Machine-learning estimates for known or invented materials (not first-principles results)

ML-r2SCAN+rVV10 gives a (111)-oriented C₈H₇CuF₃N₄O₄S surface (Cc) an ionisation energy of 6.20 eV.